Neural-network predictions for materials that may not exist (not simulated directly):

With ML-r2SCAN with HSE06 band edges, we obtain for the interface between Hf2Ga and Ga2AsSb (110) (remark: this method failed a lab check) an electron barrier of 0.01 eV. Calculations on Pt5Ga3 on AlN(000-1) with ML-r2SCAN with HSE06 band edges (remark: this method failed a lab check) yield an electron barrier of 2.98 eV.